1. Co(0001) on In2O3(110) (bixbyite structure): ML-r2SCAN+rVV10 with HSE06 band edges n-type barrier height -0.25 eV
2. Mg(0001) in contact with GaPO₄(01−12) (berlinite type): ML-r2SCAN+rVV10 with HSE06 band edges n-type barrier height 1.78 eV
3. Ru(0001) in contact with PbWO₄(001) (scheelite type): ML-r2SCAN+rVV10 with HSE06 band edges n-type barrier height 1.62 eV
4. V(110) in contact with KCl(110) (rock salt type): ML-r2SCAN+rVV10 with HSE06 band edges n-type barrier height 1.32 eV
5. Rh(001) in contact with SrSnO₃(001) (orthorhombic perovskite type): ML-r2SCAN+rVV10 with HSE06 band edges n-type barrier height 0.61 eV
6. Rh(111) in contact with YAlO₃(010) (orthorhombic perovskite type): ML-r2SCAN+rVV10 with HSE06 band edges n-type barrier height 4.35 eV
7. Cu(001) in contact with MgF₂(110) (rutile type): ML-r2SCAN+rVV10 with HSE06 band edges n-type barrier height 2.80 eV
8. Sb(0001) in contact with ZnWO₄(010) (wolframite type): ML-r2SCAN+rVV10 with HSE06 band edges n-type barrier height 0.86 eV
9. K(110) on NaF(110) (rock salt structure): ML-r2SCAN+rVV10 with HSE06 band edges n-type barrier height 1.56 eV
10. CoAl(110) on ZrO2(101) (tetragonal zirconia structure): ML-r2SCAN+rVV10 with HSE06 band edges n-type barrier height 1.69 eV
11. Rh(001) in contact with ZrSiO₄(100) (zircon type): ML-r2SCAN+rVV10 with HSE06 band edges n-type barrier height 2.47 eV
12. RuAl(110) in contact with GaN(11−20) (wurtzite type): ML-r2SCAN+rVV10 with HSE06 band edges n-type barrier height 1.32 eV
13. NiAl(110) in contact with Y₂O₃(110) (bixbyite type): ML-r2SCAN+rVV10 with HSE06 band edges n-type barrier height 2.09 eV
14. Ga(010) on ZnWO4(010) (wolframite structure): ML-r2SCAN+rVV10 with HSE06 band edges n-type barrier height 0.47 eV
15. Pt₃Sn(111) in contact with YF₃(111) (β-YF3 type): ML-r2SCAN+rVV10 with HSE06 band edges n-type barrier height 4.79 eV
16. In(101) in contact with Sc₂O₃(110) (bixbyite type): ML-r2SCAN+rVV10 with HSE06 band edges n-type barrier height 1.93 eV
17. Pt₃Sn(111) in contact with SiC(11−20) (4H structure): ML-r2SCAN+rVV10 with HSE06 band edges n-type barrier height 1.74 eV
18. Cu₃Au(111) in contact with In₂O₃(01−12) (corundum structure): ML-r2SCAN+rVV10 with HSE06 band edges n-type barrier height 0.06 eV
19. CuPd(110) in contact with MgTiO₃(10−14) (ilmenite type): ML-r2SCAN+rVV10 with HSE06 band edges n-type barrier height 1.49 eV
20. Pd(001) in contact with GaN(10−10) (wurtzite type): ML-r2SCAN+rVV10 with HSE06 band edges n-type barrier height 1.79 eV
21. TiN(001) in contact with BeAl₂O₄(100) (olivine type): ML-r2SCAN+rVV10 with HSE06 band edges n-type barrier height 4.29 eV
22. CuAu(101) in contact with BaF₂(110) (fluorite type): ML-r2SCAN+rVV10 with HSE06 band edges n-type barrier height 4.20 eV
23. Zn(0001) in contact with AlPO₄(10−12) (berlinite type): ML-r2SCAN+rVV10 with HSE06 band edges n-type barrier height 2.43 eV
24. Cu(001) in contact with V₂O₅(001) (shcherbinaite type): ML-r2SCAN+rVV10 with HSE06 band edges n-type barrier height 0.48 eV
25. Nb(110) in contact with MgWO₄(010) (wolframite type): ML-r2SCAN+rVV10 with HSE06 band edges n-type barrier height 0.51 eV
26. K(110) in contact with YTaO₄(010) (M′-fergusonite type): ML-r2SCAN+rVV10 with HSE06 band edges n-type barrier height 0.42 eV
27. Pt(111) in contact with LaGaO₃(010) (orthorhombic perovskite type): ML-r2SCAN+rVV10 with HSE06 band edges n-type barrier height 3.34 eV
28. Al(001) in contact with LaAlO₃(11−20) (rhombohedral perovskite type): ML-r2SCAN+rVV10 with HSE06 band edges n-type barrier height 1.05 eV
29. Pt3Sn(111) on LiYF4(101) (scheelite structure): ML-r2SCAN+rVV10 with HSE06 band edges n-type barrier height 4.72 eV
30. Mg(0001) in contact with Ga₂O₃(11−20) (corundum structure): ML-r2SCAN+rVV10 with HSE06 band edges n-type barrier height 0.05 eV
31. CuPd(110) in contact with LaAlO₃(11−20) (rhombohedral perovskite type): ML-r2SCAN+rVV10 with HSE06 band edges n-type barrier height 1.96 eV
32. V(110) in contact with HfSiO₄(100) (zircon type): ML-r2SCAN+rVV10 with HSE06 band edges n-type barrier height 2.39 eV